{"compound": "GaHf4Mn3", "space_group": "Pmm2", "method": "ML-r2SCAN meta-GGA", "R(550 nm) [%]": 51.2}
{"compound": "Ga4Bi5Se3S10", "space_group": "Pca21", "method": "ML-r2SCAN+SOC", "hole-band spin splitting [meV]": 5.62}